the YB$_{12}$/Si(110) metal-semiconductor junction was studied in ML-r2SCAN, where its γ$_{int}$ equals 1.37 J m-2. Within ML-r2SCAN, HfRh3 on Si(111) is found to have a γ$_{int}$ of -1.09 J m-2. Within ML-r2SCAN, the Lu$_3$Si$_5$/diamond(100) metal-semiconductor junction is found to have a γ$_{int}$ of 3.57 J m-2. the IrGa/AlGaN$_2$(0001) metal-semiconductor junction was studied in ML-r2SCAN, where its γ$_{int}$ equals 1.42 J m-2. the W/β-Ga$_2$O$_3$(100) metal-semiconductor junction was studied in ML-r2SCAN, where its γ$_{int}$ equals 1.11 J m-2. the PdGa$_5$/CdS(000$\bar{1}$) metal-semiconductor junction was studied in ML-r2SCAN, where its γ$_{int}$ equals 0.18 J m-2. the Yb$_3$Si$_5$/ZnS(001) metal-semiconductor junction was studied in ML-r2SCAN, where its γ$_{int}$ equals -0.47 J m-2. the ZrNi$_2$Si$_2$/ZnS(110) metal-semiconductor junction was studied in ML-r2SCAN, where its γ$_{int}$ equals 0.87 J m-2. Within ML-r2SCAN, the Er$_3$Si$_5$/AlN(0001) metal-semiconductor junction is found to have a γ$_{int}$ of 1.24 J m-2. Within ML-r2SCAN, the RhSn$_2$/AlGaN$_2$(000$\bar{1}$) metal-semiconductor junction is found to have a γ$_{int}$ of 2.05 J m-2. Within ML-r2SCAN, the V$_2$B$_3$/SiGe(110) metal-semiconductor junction is found to have a γ$_{int}$ of 1.59 J m-2. the LaSi/InP(110) metal-semiconductor junction was studied in ML-r2SCAN, where its γ$_{int}$ equals -0.78 J m-2.